ML estimates (not calculations):

Calculations on trigonal yttrium titanium nitride YTiN2 [P3] with ML-r2SCAN meta-GGA yield a predicted band gap Eg of 0.00 eV.

Calculations on monoclinic B16Cu2Dy3GdO32 [P21/c] with ML-r2SCANh (remark: 4f levels left out) yield a predicted band gap Eg of 3.57 eV.

With ML-r2SCAN meta-GGA, we obtain for tetragonal Al5Fe17Tc12Pt intermetallic [P4/mmm] a predicted band gap Eg of 0.00 eV.

Calculations on cubic WNi2Al intermetallic [Fm-3m] with ML-r2SCAN meta-GGA yield a predicted band gap Eg of 0.00 eV.